# Estimates from a network trained on simulations for real and hypothetical materials (not simulated directly)

W₄Ta₅ [I4/mmm] was studied in ML-DFT (r2SCAN), where its interband ε2 (2 eV) equals 18.6.
EuCuNi [Pmmm] was studied in ML-DFT (r2SCAN), where its interband ε2 (2 eV) equals 19.2.
Ti2TeS [P63/mmc] was studied in ML-DFT (r2SCAN), where its interband ε2 (2 eV) equals 15.1.
Within ML-DFT (r2SCAN), Mo₂Rh₅Pd₂ [C2/m] is found to have an interband ε2 (2 eV) of 43.6.
Within ML-DFT (r2SCAN), ZrNiPtZn [I4̄m2] is found to have an interband ε2 (2 eV) of 26.5.
Within ML-r²SCAN+rVV10, ScGa₂Sb₂ [P6₃/mmc] is found to have an interband ε2 (2 eV) of 19.4.
Within ML-DFT (r2SCAN), Au₃Al₁₃ [R3c] is found to have an interband ε2 (2 eV) of 33.4.
Sr2Y2ZnGaCo2Rh2 [Imm2] was studied in ML-DFT (r2SCAN), where its interband ε2 (2 eV) equals 17.7.